# Machine-learning estimates for real and hypothetical materials

ML-r2SCAN+rVV10 run on amorphous Zr38Ni28La21Al13 oxide (remark: a learned potential made the glass) finished: Young's modulus = 113 GPa
ML-r2SCAN with HSE06 band edges run on AlGaN2 (0001) contacted by CoGa (remark: this method failed a lab check) finished: electron barrier = 1.72 eV
ML-r2SCAN+rVV10 with HSE06 band edges run on monoclinic CoGe (100) on top of triclinic In4Sn3O12 (01-1) (remark: this method failed a lab check) finished: electron barrier = -0.32 eV
an ML model of a dielectric-dependent hybrid+SOC run on interface of KTa0.5Nb0.5O3 with SrZr0.75Ti0.25O3 (substrate: KNbO3(001)) (remark: this method failed a lab check) finished: hole barrier from the first layer into the second = 0.22 eV
ML-B3LYP run on Ca15SnC16N32 [R-3m] finished: predicted band gap = 4.44 eV
ML-G0W0 with spin-orbit coupling run on ordered ScIn1.5Ga1.5Se6 [P3112] finished: predicted band gap = 2.18 eV
ML-r2SCAN+U run on CoCrPdO6 [Cmmm] finished: bulk modulus = 228 GPa
ML-r2SCAN+U run on Nb6V7O28 [P42/mnm], (100) surface finished: surface energy = 0.89 J/m²
ML-r2SCAN+rVV10 run on GaBr3 in bilayer form (remark: this method failed a lab check) finished: work of separation = 0.170 J/m²
ML-HSE06+SOC run on interface of In0.4375Al0.5Ga0.0625P with AlGaAs (Al content 87.5%) (substrate: GaAs(110)) (remark: this method failed a lab check) finished: hole barrier from the first layer into the second = -0.28 eV
ML-r2SCAN+rVV10 with HSE06 band edges run on film of Al (111) on shcherbinaite-structured V2O5 (001) finished: electron barrier = 0.39 eV
ML-r2SCAN with HSE06's shift run on amorphous 73.4SiO2-13.9Al2O3-12.7B2O3 (mol%) (remark: a learned potential made the glass; this method failed a lab check) finished: predicted Tauc gap = 7.14 eV
ML-r2SCAN+rVV10 with HSE06 band edges run on fluorite CaF2 (111) covered by perovskite LaLuO3 (100) finished: valence offset (film less substrate) = 3.24 eV
ML-r2SCAN meta-GGA run on LaMoN3 [P31c] finished: mean linear thermal expansion at 300 K = 8.4 ppm/K
ML-r2SCAN+rVV10 run on Sc3BiSe3S3 [P-62c] finished: mean lattice thermal conductivity with one isotope of each element at 300 K by the Boltzmann equation in r2SCAN = 3.21 W/(m K)
ML-HSE06 hybrid DFT run on SnPbSe3 [Pnma], (100) facet, from the bulk band edges finished: ionization energy = 5.57 eV
ML-r2SCAN+rVV10 with HSE06 band edges run on cubic Nb3Sn (100) on top of orthorhombic ScAlN2 (100) [wurtzite (11-20)] (remark: this method failed a lab check) finished: electron barrier = 1.63 eV
ML-r2SCAN+rVV10 run on MgCaSrSiGeO7 [P21] finished: bulk modulus = 92 GPa
ML-r2SCAN meta-GGA run on Mn8Ti2O [C2/m] finished: shear modulus = 64 GPa
ML-r2SCAN meta-GGA run on SnGa2Sb2O7 [R32] finished: electron effective mass = 1.09 electron masses
ML-r2SCAN+rVV10 run on Pr3Si2B12 [Cmmm] finished: formation energy = -0.52 eV per atom
ML-r2SCAN+rVV10 with HSE06 band edges run on monolayer MoS2 on IrO2(110) (remark: this method failed a lab check) finished: electron barrier = 1.25 eV
ML-r2SCAN meta-GGA run on MgTeO4 [Cmcm], (001) facet finished: surface energy = 0.90 J/m²
ML-HSE06+SOC run on interface of InGaAs (In content 75%) with InPSb (Sb content 18.75%) (substrate: InP(001)) (remark: this method failed a lab check) finished: hole barrier from the first layer into the second = 0.03 eV